Machine-learning estimates, not calculations

FeNi3(111) on a NiSb(0001) substrate | ML-estimated r²SCAN+rVV10 | separation work 3.51 J/m2